These calculated values have been blurred a little, so none is exact

## ferroelectric orthorhombic HfO2, N–vacancy defect pair (N_{O}–v_{O})
approximate HSE results
remark: the host may rearrange around N_O–v_O(+7); N_O–v_O(+7) may not be converged; N_O–v_O(+6) may not be converged; a level of N_O–v_O may be missing
(7+/6+) CTL above the VBM: 0.56 eV